Rb₂MnSnTe₄ (I-42m, tetragonal), T = 300 K by ML-r²SCAN+rVV10 -> four-phonon percentage of the total scattering rate of heat-carrying phonons 13